Formula & Space group & System & Method & Remark & Result \\
\hline
ordered Mg0.25Cd0.75S & P-43m & H_{i}, defect formation energy minimized over growth conditions & ML-r2SCAN+rVV10 with HSE06 band edges & further charges may be stable & defect formation energy at mid-gap 1.4 eV \\
TeSe2 & R-3m & F_{Te}, defect formation energy minimized over growth conditions & ML-r2SCAN+rVV10 with HSE06 band edges & further charges may be stable & defect formation energy at mid-gap 0.7 eV \\
BaFeN2 & Cmce & N_{Ba}, defect formation energy minimized over growth conditions & ML-r2SCAN with HSE06 band edges & further charges may be stable & defect formation energy at mid-gap 3.5 eV \\
silicon dioxide & P4_2/mnm & H_{i} & an ML model of the study of a defect (r2SCAN, against HSE06's band edges, with one trapped carrier's self-interaction removed) & further charges may be stable & defect formation energy at mid-gap under the most favorable growth conditions 3.2 eV \\
Mg2Cd2HgWS8 & P-1 & P_{S} & an ML model of the study of a defect (r2SCAN+rVV10, against HSE06's band edges) & further charges may be stable & defect formation energy at mid-gap under the most favorable growth conditions 2.5 eV \\
Tb2Ti2O5S2 & I4/mmm & Zr_{Tb}, defect formation energy minimized over growth conditions & ML-r2SCAN with HSE06 band edges & further charges may be stable & defect formation energy at mid-gap -0.3 eV \\
Sr3ZrTi2O9 & P-3m1 & H_{i} & an ML model of the study of a defect (r2SCAN, against HSE06's band edges, with one trapped carrier's self-interaction removed) & further charges may be stable & defect formation energy at mid-gap under the most favorable growth conditions 0.4 eV \\
ordered W0.5Mo0.5S2 & P-3m1 & Fe_{W}, defect formation energy minimized over growth conditions & ML-r2SCAN+rVV10 with HSE06 band edges & further charges may be stable & defect formation energy at mid-gap 2.2 eV \\
C2H4N12 & P2_1/c & Cu_{i} & an ML model of the study of a defect (r2SCAN, against HSE06's band edges) & further charges may be stable & defect formation energy at mid-gap under the most favorable growth conditions 1.8 eV \\
Cu2BeSnSe4 & I-4 & Al on Be's site, in the growth that favours it most & ML-r2SCAN with HSE06 band edges & further charges may be stable & defect formation energy at mid-gap 0.3 eV \\
Sr4As2O & I4/mmm & N on O's site, in the growth that favours it most & ML-r2SCAN+rVV10 with HSE06 band edges & further charges may be stable & defect formation energy at mid-gap 0.3 eV \\
Ca2SiSe4 & Pnma & Yb on Ca's site, in the growth that favours it most & ML-r2SCAN+rVV10 with HSE06 band edges & further charges may be stable & defect formation energy at mid-gap 0.2 eV \\
BiScS3 & P2_1/m & Sm_{Bi}, defect formation energy minimized over growth conditions & ML-r2SCAN+rVV10 with HSE06 band edges & further charges may be stable & defect formation energy at mid-gap 0.2 eV \\
Bi2Sc4S9 & P63mc & S on Sc's site, in the growth that favours it most & ML-r2SCAN with HSE06 band edges & further charges may be stable & defect formation energy at mid-gap 1.2 eV \\
Sr2CuCrO3Te & P4/nmm & V_{Cr}, defect formation energy minimized over growth conditions & ML-r2SCAN with HSE06 band edges & further charges may be stable & defect formation energy at mid-gap 1.6 eV \\
BaYAgSe3 & Cmcm & Ba_{Ag}, defect formation energy minimized over growth conditions & ML-r2SCAN+rVV10 with HSE06 band edges & further charges may be stable & defect formation energy at mid-gap 4.3 eV \\